# Surrogate-model predictions for real and hypothetical materials (not calculations)

[ML-HSE06 + spin-orbit coupling] AlSb/Al₀.₅₆₂₅In₀.₄₃₇₅Sb heterojunction on InSb(110) (remark: this method failed a lab check): electron barrier from the first layer into the second = -0.15 eV
[ML-HSE06 + spin-orbit coupling] Al₀.₁₂₅In₀.₈₇₅P/Ga₀.₉₃₇₅Al₀.₀₆₂₅As heterojunction on InP(001) (remark: this method failed a lab check): electron barrier from the first layer into the second = -0.21 eV